Surrogate-model predictions

Within ML-predicted r2SCAN, Cr_int(0) in Al2O3 in R-3c (corundum) is found to have a migration barrier of 3.19 eV.

A single Cr interstitial directly beside the P-on-Zr substitution in monoclinic ZrO2 was studied in estimated HSE06, where its pair binding energy (P_Zr(-1) + Cr_i(0) → P_Zr–Cr_i(-1)) equals 1.68 eV.

A vacancy of N next to interstitial Cl in Si2N2O in Cmc21 was studied in ML-HSE06, where its binding energy (positive if they attract) (between neutral defects) equals 3.96 eV.

A B atom occupying a Cu site paired with a C atom at an interstitial site in cuprite (Cu2O) was studied in ML-HSE06, where its neutral-state association energy equals 2.69 eV.

Mobile interstitial Ru [0] in InGaAs2 (ordered zinc-blende) was studied in surrogate HSE06, where its diffusion barrier equals 0.63 eV.

A single Ge atom replacing Si immediately neighbouring Be on the Si sublattice in low quartz (SiO2) was studied in ML-estimated HSE06 (remark: shallow levels aren't counted), where its -1/-2 charge-state transition energy above the VBM equals 3.04 eV.

Within ML-predicted HSE06, Br(i), q = +3 in SiGe (ordered zinc-blende) is found to have a migration enthalpy of 1.83 eV.

Within estimated HSE06, the Si vacancy beside substitutional Sr on the Zr sublattice in zircon, ZrSiO4 (remark: shallow levels aren't counted) is found to have a ε(0/-2) measured down from the conduction band edge of 4.8 eV.

Na on the B site next to a H interstitial in zinc-blende BAs was studied in ML-HSE06 (remark: shallow levels aren't counted), where its transition level above valence band (0/-1) equals 0.6 eV.

Ru on interstitial sites with charge +3 in ZnO in P63mc (wurtzite) was studied in ML-r2SCAN, where its migration energy equals 1.22 eV.

Within ML-HSE06, K on Ga's site next to interstitial Cu in β-Ga2O3 in C2/m (remark: shallow levels aren't counted) is found to have a (+1/0) level measured from the valence band maximum of 0.89 eV.

Substitutional N on the O sublattice next to Ti in place of one In atom in bixbyite In2O3 was studied in ML-estimated HSE06 (remark: shallow levels aren't counted), where its transition level above valence band (+2/0) equals 1.52 eV.